Values estimated by a neural network for possibly hypothetical materials (not calculations)

According to ML-r2SCAN, calcium imide (Pnma, orthorhombic) has an ionic permittivity of 16.8.
According to ML-r2SCAN+rVV10 and r2SCAN, Sr2OS (P21, monoclinic) has an electron Frohlich coupling of 2.01.
According to ML-r2SCAN, HfON (I4/mmm, tetragonal) (absolute temperature 300 K) has a frequency below which heat is carried (50%) of 76.7 cm-1.
According to ML-r2SCAN, Ba7NbAg2Ir5 (C2/m, monoclinic) has a reflectance (633 nm) of 44.2 %.